glassy Co₃₃Fe₄₂Zr₁₇Ta₈ | ML-r2SCAN (remark: a learned potential made the glass) | formation energy per atom 0.02 eV/atom
46ZnO-30SiO₂-16TiO₂-8BaO glass (mol%) | ML-r²SCAN+rVV10 (remark: a learned potential made the glass) | formation energy per atom -2.55 eV/atom
70GeO₂-25Al₂O₃-5SiO₂ glass (mol%) | ML-r²SCAN+rVV10 (remark: a learned potential made the glass) | formation energy per atom -2.29 eV/atom
amorphous Sb16Te72Se12 | ML-r²SCAN+rVV10 (remark: a learned potential made the glass) | formation energy per atom 0.05 eV/atom
56.1Al₂O₃-19.3Sc₂O₃-24.6ZnO glass (mol%) | ML-r²SCAN+rVV10 (remark: a learned potential made the glass) | formation energy per atom -3.17 eV/atom
amorphous Al45W26Te19B10 oxide | ML-r²SCAN+rVV10 (remark: a learned potential made the glass) | formation energy per atom -2.42 eV/atom
Si₀.₇₂B₀.₂₈O₁.₂₁₈N₀.₄₂₈ glass | ML-r²SCAN+rVV10 (remark: a learned potential made the glass) | formation energy per atom -2.29 eV/atom
56HfO₂-29.7SiO₂-14.3Ta₂O₅ glass (mol%) | ML-r²SCAN+rVV10 (remark: a learned potential made the glass) | formation energy per atom -3.31 eV/atom
Al₀.₅Hf₀.₃₃Zr₀.₁₇O₁.₀₄₅N₀.₄₇ glass | ML-r²SCAN+rVV10 (remark: a learned potential made the glass) | formation energy per atom -2.81 eV/atom
53SiO₂-38GeO₂-9WO₃ glass (mol%) | ML-r²SCAN+rVV10 (remark: a learned potential made the glass) | formation energy per atom -2.42 eV/atom
Ge₂₃La₅₅Se₂₂ glass | ML-r²SCAN+rVV10 (remark: a learned potential made the glass) | formation energy per atom -1.18 eV/atom
amorphous Ge63H20N10C7 at 2.206 g/cm³ | ML-r²SCAN+rVV10 (remark: a learned potential made the glass) | formation energy per atom 0.18 eV/atom